Estimated by a model fitted to DFT

cubic Yb(111) deposited on pyrochlore Bi2Ir2O7(111) was studied in surrogate r2SCAN+rVV10, where its work of separation equals 3.88 J m⁻².

P-3m1 Ta2C(10-10) on I4/mcm W5Si3(100) was studied in surrogate r2SCAN+rVV10, where its work of separation equals 4.09 J m⁻².

Within surrogate r2SCAN+rVV10, cubic CsPbF3(100) deposited on cubic GaP(100) is found to have a work of separation of 0.63 J m⁻².

Within surrogate r2SCAN+rVV10, cubic ZnS(110) deposited on cubic BAs(110) is found to have a work of separation of 0.76 J m⁻².

tetragonal SrS2(112) deposited on orthorhombic FeSe2(101) was studied in surrogate r2SCAN+rVV10, where its work of separation equals 0.68 J m⁻².

P-3m1 HfTe2(0001) on P63/mmc Ti3AlC2(0001) was studied in surrogate r2SCAN+rVV10, where its work of separation equals 1.86 J m⁻².

rhombohedral NiCl2(0001) deposited on monoclinic MgV2O6(001) was studied in surrogate r2SCAN+rVV10, where its work of separation equals 0.21 J m⁻².

Within surrogate r2SCAN+rVV10, antifluorite Rh2P(111) deposited on rhombohedral NiTiO3(0001) (remark: this method failed a lab check: work of separation) is found to have a work of separation of 1.3 J m⁻².

Within surrogate r2SCAN+rVV10, fcc Cu(100) deposited on orthorhombic Fe3Al2Si4(010) is found to have a work of separation of 3.05 J m⁻².

C2/m Gd3BiO3(20-1) on P-3m1 La2O2Se(0001) was studied in surrogate r2SCAN+rVV10, where its work of separation equals 1.45 J m⁻².

orthorhombic Y3Ge5(011) deposited on B20 PdGa(100) was studied in surrogate r2SCAN+rVV10, where its work of separation equals 1.86 J m⁻².

AuCu3-type TmIn3(100) deposited on antifluorite Be2C(111) was studied in surrogate r2SCAN+rVV10 (remark: this method failed a lab check: work of separation), where its work of separation equals 1.08 J m⁻².

cubic RuAl(100) deposited on cubic SiC2N4(100) was studied in surrogate r2SCAN+rVV10 (remark: this method failed a lab check: work of separation), where its work of separation equals 2.65 J m⁻².

Within surrogate r2SCAN+rVV10, bcc Nb(110) deposited on cubic BaO(100) (remark: this method failed a lab check: work of separation) is found to have a work of separation of 1.38 J m⁻².

Fm-3m Ni(100) on F-43m ScPtSb(110) was studied in surrogate r2SCAN+rVV10 (remark: this method failed a lab check: work of separation), where its work of separation equals 3.03 J m⁻².

Within surrogate r2SCAN+rVV10, tetragonal FePt(101) deposited on cubic C(111) (remark: this method failed a lab check: work of separation) is found to have a work of separation of 3.7 J m⁻².

Within surrogate r2SCAN+rVV10, L21 Co2MnAl(100) deposited on tetragonal ZrO2(001) (remark: this method failed a lab check: work of separation) is found to have a work of separation of 1.97 J m⁻².

Within surrogate r2SCAN+rVV10, hexagonal PtSn(10-10) deposited on C40 TaGe2(10-11) is found to have a work of separation of 1.89 J m⁻².

Within surrogate r2SCAN+rVV10, tetragonal TiGa3(101) deposited on cubic LaCd(100) is found to have a work of separation of 2.6 J m⁻².

Within surrogate r2SCAN+rVV10, tetragonal WSi2(001) deposited on orthorhombic NiSi(011) is found to have a work of separation of 3.29 J m⁻².

Within surrogate r2SCAN+rVV10, cubic PtAl(110) deposited on cubic CeO2(110) (remark: this method failed a lab check: work of separation) is found to have a work of separation of 2.33 J m⁻².

Within surrogate r2SCAN+rVV10, hexagonal VP(10-10) deposited on cubic LuNiSb(100) (remark: this method failed a lab check: work of separation) is found to have a work of separation of 2.43 J m⁻².

fcc Al(111) deposited on trigonal HfS2(0001) was studied in surrogate r2SCAN+rVV10 (remark: this method failed a lab check: work of separation), where its work of separation equals 0.53 J m⁻².

Within surrogate r2SCAN+rVV10, P63/mmc Hf(0001) on P63/mmc Ta4AlC3(0001) is found to have a work of separation of 5.1 J m⁻².

Pnma CoB(110) on I4/mmm NbGa3(001) was studied in surrogate r2SCAN+rVV10, where its work of separation equals 3.59 J m⁻².

orthorhombic Ta5B6(111) deposited on fcc Al(100) was studied in surrogate r2SCAN+rVV10, where its work of separation equals 3.22 J m⁻².

Within surrogate r2SCAN+rVV10, cubic BaO(100) deposited on tetragonal BaCu2O2(001) is found to have a work of separation of 1.62 J m⁻².

P-3m1 Ta2C(10-10) on Fm-3m Cu(100) was studied in surrogate r2SCAN+rVV10, where its work of separation equals 4.3 J m⁻².

Within surrogate r2SCAN+rVV10, rhombohedral As(0001) deposited on fcc Al(110) is found to have a work of separation of 0.75 J m⁻².

R-3c Cr2O3(01-12) on Pnma GdAlO3(100) was studied in surrogate r2SCAN+rVV10, where its work of separation equals 1.75 J m⁻².

Pbcn FeAl3Si2(100) on C2/m AlNbO4(001) was studied in surrogate r2SCAN+rVV10 (remark: this method failed a lab check: work of separation), where its work of separation equals 0.76 J m⁻².

cubic NbC(100) deposited on tetragonal FePt(001) was studied in surrogate r2SCAN+rVV10, where its work of separation equals 3.65 J m⁻².